# A fitted model's guesses (not first-principles results)

Calculations on Ru3Pd2B (space group Cmmm, #65) with ML-DFT-r2SCAN yield a K0 of 251 GPa.

Calculations on Cl incorporated on the O sublattice in SiAg9P3SeO16 (space group P-1, #2) with ML-r²SCAN with HSE06 band edges (remark: further charges may be stable) yield an acceptor ionization energy (0/-) of 1.47 eV.